{"formula": "Li6Hf2N6BrF", "sg": "No. 225", "xc": "ML-r2SCAN", "net spin moment [μ_B/atom]": 0.00}
{"formula": "RbNa2PuI6", "sg": "No. 166", "xc": "ML-r²SCAN+rVV10", "net spin moment [μ_B/atom]": 0.51}